Estimated by a model fitted to DFT

Task: estimate the ML-estimated r2SCAN+rVV10 result for TaRuSb(100) (F-43m) with a ScAs(100) (Fm-3m) overlayer (remark: this method failed a lab check: work of separation).
Answer: work of separation (WoS) 1.7 J m⁻²

Task: estimate the ML-estimated r2SCAN+rVV10 result for HfRu(111) (Pm-3m) with a SrSn(010) (Cmcm) overlayer.
Answer: work of separation (WoS) 2 J m⁻²

Task: estimate the ML-estimated r2SCAN+rVV10 result for TiN(001) in contact with Ta2B(101) (CuAl2 type) (remark: this method has passed no lab check, and failed one on pairs that react).
Answer: interfacial cleavage energy 3.57 J m⁻²

Q: What does ML-estimated r2SCAN+rVV10 give for P63/mmc Tc(0001) on Cmcm Pd3Te2(010)?
A: The work of separation (WoS) is 3.01 J m⁻².

Task: estimate the ML-estimated r2SCAN+rVV10 result for ZnO(10-10) (P6_3mc) with an IrGe4(0001) (P3_121) overlayer (remark: this method failed a lab check: work of separation).
Answer: work of separation (WoS) 1.59 J m⁻²

Q: What does ML-estimated r2SCAN+rVV10 give for Na3Sb(10-10) (P6_3/mmc) with an Ir(100) (Fm-3m) overlayer (remark: this method failed a lab check: work of separation)?
A: The work of separation (WoS) is 1.83 J m⁻².

Task: estimate the ML-estimated r2SCAN+rVV10 result for Bi2O2Se(103) (I4/mmm) with a SrHfO3(010) (Pnma) overlayer.
Answer: work of separation (WoS) 1.19 J m⁻²

Q: What does ML-estimated r2SCAN+rVV10 give for ScTaO4(110) (P2/c) with a SrMg2N2(10-11) (P-3m1) overlayer?
A: The work of separation (WoS) is 1.3 J m⁻².

Q: What does ML-estimated r2SCAN+rVV10 give for Fd-3m HfMo2(110) on F-43m GaP(110) (remark: this method failed a lab check: work of separation)?
A: The work of separation (WoS) is 3.53 J m⁻².

Task: estimate the ML-estimated r2SCAN+rVV10 result for K3OI(100) (Pm-3m) with a SrTiO3(100) (Pm-3m) overlayer.
Answer: work of separation (WoS) 2.48 J m⁻²

Task: estimate the ML-estimated r2SCAN+rVV10 result for I41/amd ScVO4(100) on I4/mmm Sm2O2Te(101).
Answer: work of separation (WoS) 1.02 J m⁻²

Task: estimate the ML-estimated r2SCAN+rVV10 result for I4/mmm HfH2(101) on Ccce AuSn4(001).
Answer: work of separation (WoS) 1.45 J m⁻²

Task: estimate the ML-estimated r2SCAN+rVV10 result for LaNbO4(110) (C2/c) with a TiGe2(111) (Fddd) overlayer (remark: this method failed a lab check: work of separation).
Answer: work of separation (WoS) 0.68 J m⁻²

Task: estimate the ML-estimated r2SCAN+rVV10 result for Nb3Se4(10-10) (P6_3/m) with a Ta5Si3(110) (I4/mcm) overlayer.
Answer: work of separation (WoS) 2.23 J m⁻²

Q: What does ML-estimated r2SCAN+rVV10 give for I4/mmm NbGa3(101) on C2/m Ga4GeO8(001) (remark: this method failed a lab check: work of separation)?
A: The work of separation (WoS) is 1.77 J m⁻².

Q: What does ML-estimated r2SCAN+rVV10 give for Sr(0001) (P6_3/mmc) with a WSi2(101) (I4/mmm) overlayer?
A: The work of separation (WoS) is 2.28 J m⁻².

Task: estimate the ML-estimated r2SCAN+rVV10 result for BaMg2Sb2(0001) (P-3m1) with a PaAs2(001) (P4/nmm) overlayer (remark: this method failed a lab check: work of separation).
Answer: work of separation (WoS) 0.91 J m⁻²

Q: What does ML-estimated r2SCAN+rVV10 give for Al(001) in contact with Zr-terminated ZrB2(0001) (aluminium diboride type) (remark: this method has passed no lab check, and failed one on pairs that react)?
A: The interfacial cleavage energy is 3.94 J m⁻².

Q: What does ML-estimated r2SCAN+rVV10 give for Ta4N5(001) (I4/m) with a HfC(100) (Fm-3m) overlayer?
A: The work of separation (WoS) is 2.57 J m⁻².

Q: What does ML-estimated r2SCAN+rVV10 give for Rb2S(111) (Fm-3m) with a BaMoO3(100) (Pm-3m) overlayer (remark: this method failed a lab check: work of separation)?
A: The work of separation (WoS) is 0.5 J m⁻².

Q: What does ML-estimated r2SCAN+rVV10 give for CdS(0001)A (P6_3mc) with a Zr5Si3(0001) (P6_3/mcm) overlayer (remark: this method failed a lab check: work of separation)?
A: The work of separation (WoS) is 2.4 J m⁻².

Q: What does ML-estimated r2SCAN+rVV10 give for Ba(110) on YPO4(100) (zircon structure) (remark: this method failed a lab check: a work of adhesion's change between two substrates)?
A: The interfacial cleavage energy is 0.94 J m⁻².

Task: estimate the ML-estimated r2SCAN+rVV10 result for SrMg2As2(10-11) (P-3m1) with a SrHBr(001) (P4/nmm) overlayer.
Answer: work of separation (WoS) 0.33 J m⁻²

Task: estimate the ML-estimated r2SCAN+rVV10 result for Mo5Si3(100) (I4/mcm) with a FeNi3(100) (Pm-3m) overlayer.
Answer: work of separation (WoS) 5.11 J m⁻²

Task: estimate the ML-estimated r2SCAN+rVV10 result for CsAu(100) (Pm-3m) with an AgBr(100) (Fm-3m) overlayer.
Answer: work of separation (WoS) 0.63 J m⁻²

Task: estimate the ML-estimated r2SCAN+rVV10 result for RuSe2(100) (Pa-3) with a MgRh2O4(100) (Fd-3m) overlayer.
Answer: work of separation (WoS) 1.91 J m⁻²

Q: What does ML-estimated r2SCAN+rVV10 give for Ho2O3(110) (Ia-3) with a Tm(10-10) (P6_3/mmc) overlayer (remark: this method failed a lab check: work of separation)?
A: The work of separation (WoS) is 2.78 J m⁻².

Task: estimate the ML-estimated r2SCAN+rVV10 result for SiC2N4(100) (Pn-3m) with a NbN(100) (Fm-3m) overlayer (remark: this method failed a lab check: work of separation).
Answer: work of separation (WoS) 1.51 J m⁻²

Task: estimate the ML-estimated r2SCAN+rVV10 result for Ta3Al2C(100) (P4_132) with a ThNi2(10-11) (P6/mmm) overlayer.
Answer: work of separation (WoS) 3.9 J m⁻²

Task: estimate the ML-estimated r2SCAN+rVV10 result for Cu2ZnSiS4(010) (Pmn2_1) with a GeTe(111) (Fm-3m) overlayer.
Answer: work of separation (WoS) 0.4 J m⁻²

Task: estimate the ML-estimated r2SCAN+rVV10 result for GaP(100) (F-43m) with an YGe3(010) (Cmcm) overlayer (remark: this method failed a lab check: work of separation).
Answer: work of separation (WoS) 2.54 J m⁻²

Q: What does ML-estimated r2SCAN+rVV10 give for MgO(100) (Fm-3m) with a MoP(10-10) (P-6m2) overlayer (remark: this method failed a lab check: work of separation)?
A: The work of separation (WoS) is 0.56 J m⁻².